Approximate values from a learned model for known or invented materials (not first-principles results).

ML-r2SCAN+rVV10 with HSE06 band edges run on P21212 As2SO6(001) on Fm-3m LaP(100) finished: band offset VBM(film) − VBM(substrate) = -3.6 eV
ML-r2SCAN+rVV10 with HSE06 band edges run on I-42d ZnGeP2(110) on Pnma Ca3SiO(100) finished: band offset VBM(film) − VBM(substrate) = -0.7 eV
ML-r2SCAN+rVV10 with HSE06 band edges run on PrBr3(10-11)/Ge(100) heterojunction (remark: 4f levels left out) finished: band offset VBM(film) − VBM(substrate) = -2.9 eV
ML-r2SCAN+rVV10 with HSE06 band edges run on P42/mnm TiO2(100) on R-3m CsICl2(12-32) finished: band offset VBM(film) − VBM(substrate) = -1.1 eV
ML-r2SCAN+rVV10 with HSE06 band edges run on F-43m GaP(110) on P-4m2 InGaAs2(112) [zincblende (110)] finished: band offset VBM(film) − VBM(substrate) = -0.5 eV
ML-r2SCAN+rVV10 with HSE06 band edges run on SiC2N4(111)/TiO2(101) (P4_2/mnm) heterojunction finished: band offset VBM(film) − VBM(substrate) = 0.4 eV
ML-r2SCAN+rVV10 with HSE06 band edges run on C2/m In2Si2O7(010) on P21/m HfS3(001) finished: band offset VBM(film) − VBM(substrate) = -0.3 eV
ML-r2SCAN+rVV10 with HSE06 band edges run on Fm-3m BaSe(100) on I41/a CaMoO4(112) finished: band offset VBM(film) − VBM(substrate) = 3.1 eV
ML-r2SCAN+rVV10 with HSE06 band edges run on trigonal SiO2(01-11)/cubic LaAlO3(110) heterojunction finished: band offset VBM(film) − VBM(substrate) = -1.3 eV
ML-r2SCAN+rVV10 with HSE06 band edges run on BaO(100)/Ca3SiO(100) heterojunction finished: band offset VBM(film) − VBM(substrate) = -3.3 eV
ML-r2SCAN+rVV10 with HSE06 band edges run on CeO2(111)/BaO2H2(001) heterojunction finished: band offset VBM(film) − VBM(substrate) = -0.3 eV
ML-r2SCAN+rVV10 with HSE06 band edges run on InAs(100)/GaAs(110) heterojunction finished: band offset VBM(film) − VBM(substrate) = 0.0 eV
ML-r2SCAN+rVV10 with HSE06 band edges run on I41/amd ZrSiO4(110) on Pmn21 Te2SO7(010), fit 2 finished: band offset VBM(film) − VBM(substrate) = 1.0 eV
ML-r2SCAN+rVV10 with HSE06 band edges run on Sr3P2O8(0001)/Ca3GeO(110) heterojunction finished: band offset VBM(film) − VBM(substrate) = -5.5 eV
ML-r2SCAN+rVV10 with HSE06 band edges run on LuNbO4(010)/Ca3PN(100) heterojunction finished: band offset VBM(film) − VBM(substrate) = -4.4 eV
ML-r2SCAN+rVV10 with HSE06 band edges run on F-43m Li2AgSb(110) on Fm-3m BaSe(100) finished: band offset VBM(film) − VBM(substrate) = 2.6 eV
ML-r2SCAN+rVV10 with HSE06 band edges run on Fm-3m ZrO2(111) on C2/m Lu2Si2O7(010) finished: band offset VBM(film) − VBM(substrate) = -0.5 eV
ML-r2SCAN+rVV10 with HSE06 band edges run on Na3P(10-10)/SiC2N4(110) heterojunction, lattice match 2 finished: band offset VBM(film) − VBM(substrate) = 2.6 eV
ML-r2SCAN+rVV10 with HSE06 band edges run on SrAs(10-10)/cubic C(100) heterojunction finished: band offset VBM(film) − VBM(substrate) = 0.7 eV
ML-r2SCAN+rVV10 with HSE06 band edges run on CaPdF6(01-12)/ThS2(011) heterojunction finished: band offset VBM(film) − VBM(substrate) = -3.5 eV
ML-r2SCAN+rVV10 with HSE06 band edges run on P42/mnm GeO2(100) on Pnma Ca2SiO4(110) finished: band offset VBM(film) − VBM(substrate) = -0.9 eV
ML-r2SCAN+rVV10 with HSE06 band edges run on GaP(110)/cubic CdS(110) heterojunction, lattice match 2 finished: band offset VBM(film) − VBM(substrate) = 1.0 eV
ML-r2SCAN+rVV10 with HSE06 band edges run on CaTiO3(001)/Ga2AsP(001) [zincblende (100)] heterojunction finished: band offset VBM(film) − VBM(substrate) = -3.5 eV
ML-r2SCAN+rVV10 with HSE06 band edges run on Fm-3m RbF(100) on F-43m InP(110) finished: band offset VBM(film) − VBM(substrate) = -4.0 eV